{"formula": "FeCo16Ni2PtRh2", "sg": "P-6m2", "xc": "ML-r²SCAN", "compression modulus [GPa]": 218}
{"formula": "Fr2TlCrF6", "sg": "Fm-3m", "xc": "ML-r2SCAN+U", "effective mass (holes) [m0]": 13.9}
{"formula": "Cu3BiS4", "sg": "I-42m", "xc": "ML-GGA-PBEsol", "room-temperature resistivity [μΩ cm]": 69}
{"formula": "amorphous Sr43Si39Ta18 oxide", "xc": "ML-r²SCAN", "remark": "a learned potential made the glass", "estimated band gap including tail states [eV]": 4.16}
{"formula": "SiGe (Ge content 28.125%)/SiSn (Sn content 12.5%) heterojunction on a (110) Si0.75Ge0.25 substrate", "xc": "ML-HSE06+SOC", "remark": "this method failed a lab check", "CBM of Si0.875Sn0.125 relative to Si0.71875Ge0.28125 [eV]": -0.22}
{"formula": "CdB31ON31", "sg": "R3m", "xc": "ML-r²SCAN", "formation energy from the elements [eV/atom]": -1.26}
{"formula": "K4CdSbP", "sg": "R3m", "xc": "ML-r²SCAN", "formation energy from the elements [eV/atom]": -0.49}
{"formula": "interface between Co2Si and 6H-SiC (0001)", "xc": "ML-r²SCAN", "interfacial energy σ [J/m²]": 1.97}
{"formula": "Na2CaGeO4", "sg": "Pmn21", "case": "(110)-oriented surface", "xc": "ML-r2SCAN+U+rVV10", "valence band maximum below the vacuum level [eV]": 4.72}
{"formula": "Zr5In3", "sg": "Cmmm", "case": "neutral V_{Zr} defect, zirconium-rich environment", "xc": "ML-r²SCAN", "ΔEf [eV]": 1.40}
{"formula": "InGaP (In content 12.5%)/Al0.625Ga0.375As0.4375Sb0.5625 heterojunction on a (001) GaAs substrate", "xc": "ML-HSE06+SOC", "remark": "this method failed a lab check", "VBM of In0.125Ga0.875P relative to Al0.625Ga0.375As0.4375Sb0.5625 [eV]": -0.79}
{"formula": "monoclinic Ta2O5 (111) grown on orthorhombic ScAlN2 (010) [wurtzite (10-10)]", "xc": "ML-r2SCAN+rVV10 with HSE06 band edges", "VBM of Ta2O5 relative to ScAlN2 [eV]": -1.96}
{"formula": "Ca5Ni17Ge8", "sg": "Amm2", "xc": "ML-r²SCAN", "formation energy from the elements [eV/atom]": -0.41}
{"formula": "SrZrO3/PbTiO3 heterojunction on a (001) SrHf0.75Ti0.25O3 substrate", "xc": "an ML model of a dielectric-dependent hybrid+SOC", "remark": "this method failed a lab check", "VBM of SrZrO3 relative to PbTiO3 [eV]": -1.60}
{"formula": "Mg3Pt2", "sg": "P-1", "xc": "ML-r2SCAN+rVV10", "rigidity modulus [GPa]": 38.7}
{"formula": "CuSc2Ga2", "sg": "P4/nmm", "xc": "ML-r²SCAN", "estimated energy gap [eV]": 0.00}